Surrogate-model predictions

Compound & Case & Functional & Result \\
\hline
polar orthorhombic HfO2 & O-site Te with an adjacent O vacancy with charge 0 & surrogate HSE06 & migration enthalpy 3.12 eV \\
SiC & Ru atom at an interstitial site with charge +1, 3C & ML-estimated r2SCAN & kinetic barrier to long-range diffusion 2.1 eV \\
α-Al2O3 & Sn replacing an Al atom paired with an extra, interstitial Li atom & ML-estimated HSE06 & energy gain upon Sn_Al(+1) + Li_i(+1) → Sn_Al–Li_i(+2) -0.36 eV \\